Estimates for ideal, clean interfaces

P63/mmc Ti2GaN(0001) on Pm-3n Mo3Ge(100) was studied in ML-estimated r²SCAN+rVV10, where its work of separation equals 4.9 J/m². the Sb(0001)/BaO-terminated BaTiO<sub>3</sub>(001) (cubic perovskite type) interface was studied in ML-estimated r²SCAN+rVV10 (remark: this method failed a lab check: a work of adhesion's change between two substrates), where its work of separation equals 0.38 J/m². Within ML-estimated r²SCAN+rVV10, HfSi<sub>2</sub>(001) [Cmcm] with a Nb<sub>3</sub>Ge(100) [Pm-3n] overlayer is found to have a work of separation of 3.96 J/m². TaON(100) [P2<sub>1</sub>/c] with a BaTe(100) [Fm-3m] overlayer was studied in ML-estimated r²SCAN+rVV10, where its work of separation equals 1.02 J/m². Within ML-estimated r²SCAN+rVV10, Cu<sub>2</sub>CdSnTe<sub>4</sub>(101) [I-42m] with a CsHgF<sub>3</sub>(110) [Pm-3m] overlayer is found to have a work of separation of 0.9 J/m². ScPd<sub>3</sub>(111) [Pm-3m] with a LaGa<sub>2</sub>(0001) [P6/mmm] overlayer was studied in ML-estimated r²SCAN+rVV10, where its work of separation equals 3.08 J/m². Within ML-estimated r²SCAN+rVV10, K<sub>3</sub>OI(100) [Pm-3m] with a Bi<sub>2</sub>TeO<sub>5</sub>(100) [Aem2] overlayer is found to have a work of separation of 1.04 J/m². Within ML-estimated r²SCAN+rVV10, GaSb(110) [F-43m] with a CaCl<sub>2</sub>(010) [Pnnm] overlayer is found to have a work of separation of 0.67 J/m².